Approximate values from a learned model for real and hypothetical materials

When CaNiZn (C2/m) is calculated with ML-r²SCAN, the interband ε2 at 3 eV is 8.9.
We ran ML-r²SCAN on LaY5ZrGa5Sn (I4/mmm) and found that its interband ε2 at 3 eV is 12.2.